amorphous Ge33Sn29Ta26Ga12 oxide
functional: ML-r2SCAN+rVV10
remark: a learned potential made the glass
elastic modulus (E): 87 GPa